Machine-learning estimates for possibly hypothetical materials

Calculations on VAu2 on GaN(0001) with ML-r2SCAN yield an interface energy per unit area of 1.23 J m-2.
With ML-r2SCAN with HSE06's shift, we obtain for glassy Ti0.64Hf0.2La0.16Ox (remark: a learned potential made the glass; this method failed a lab check) an estimated Tauc-plot optical bandgap of 4.22 eV.
Calculations on Mg1 O10 V4 in No. 8 with ML-r2SCAN+U yield a CBM effective mass of 4.6 mₑ.
Calculations on Ca5 Co9 In4 Sn3 Ti1 in No. 51 with ML-r2SCAN yield a formation energy from the elements of -0.22 eV atom⁻¹.
With ML-r2SCAN+rVV10 with HSE06 band edges, we obtain for Se$_{O}$ in As2 O21 W6 in No. 2 (remark: further charges may be stable) a (0/1-) defect level above the top of the valence band of 2.46 eV.
With ML-r2SCAN, we obtain for Al4 P4 Se1 Zn1 in No. 82 an estimated electronic band gap of 2.01 eV.
Calculations on the (001) surface of Ti3GaGeSi4 in I41/amd with an ML model of the study of adsorption in HSE06+D4 (starting from r2SCAN's structures) yield an E$_{ads}$(N) from HSE06+D4 of -0.53 eV.
Calculations on C$_{8}$H$_{9}$BrO$_{2}$ in No. 62 with ML-r2SCAN+rVV10 yield a m$_{h}$* of 6.4 mₑ.
Calculations on monolayer BiOCl on TiSe2 with ML-r2SCAN+rVV10 with HSE06 band edges (remark: this method failed a lab check) yield a Φ$_{Bn}$ of 0.79 eV.
Calculations on Bi2 Ga1 Sr1 in No. 166 with ML-r2SCAN+rVV10 yield an incompressibility of 39.5 GPa.
With ML-r2SCAN+rVV10, we obtain for MgHfBr$_{6}$ in bilayer form (remark: this method failed a lab check) a work of separation of 0.202 J m-2.
With ML-r2SCAN+rVV10, we obtain for Ba5 Mo3 S11 in No. 39 a formation energy from the elements of -1.70 eV atom⁻¹.
Calculations on InSb(110) on AlF$_{3}$(0001) with ML-r2SCAN+rVV10 with HSE06 band edges yield a valence-band edge of the film above that of the substrate of 6.83 eV.
With ML-r2SCAN with HSE06 band edges, we obtain for the interface between Zr$_{5}$Pb$_{3}$ and CdSe(0001) (remark: this method failed a lab check) a Φ$_{Bn}$ of -0.55 eV.
Calculations on a (011)-oriented Ca2 Cu3 Ir1 surface in No. 59 with ML-r2SCAN yield a γ$_{surf}$ of 1.01 J m-2.
With ML-r2SCAN, we obtain for La4Te5 in I4/m an estimated electronic band gap of 0.00 eV.
Calculations on the (111) surface of U5C9N6 in Pm-3m with ML-RPBE yield a RPBE-calculated carbon adsorption energy ΔE_C* of 3.12 eV.
Calculations on Cs6 H7 K1 in No. 198 with ML-r2SCAN yield a r2SCAN high-frequency relative permittivity of 2.93.
With ML-r2SCAN, we obtain for B1 Ge2 Ni6 in No. 225 an unscreened plasma frequency of 4.04 eV.
With ML-r2SCAN+rVV10 with HSE06 band edges, we obtain for ZrRu(110) deposited on Y$_{2}$O$_{3}$(110) (remark: this method failed a lab check) a Φ$_{Bn}$ of 1.38 eV.
Calculations on Bi4 Na3 Th3 in No. 220 with ML-r2SCAN+rVV10 yield a m$_{h}$* of 1.86 mₑ.
Calculations on amorphous tantalum titanium niobium oxide (Ta$_{0.56}$Ti$_{0.27}$Nb$_{0.17}$O$_{2.365}$) with ML-r2SCAN+rVV10 (remark: a learned potential made the glass) yield a gravimetric density of 6.18 g/cc.
With ML-r2SCAN, we obtain for the interface between Nb$_{2}$Se and 3C-SiC(001) an interface energy per unit area of 1.60 J m-2.
With ML-HSE06, we obtain for N on S's site in Sr2P2S6 in P21/c (remark: further charges may be stable) a (0/1-) defect level above the top of the valence band of 1.24 eV.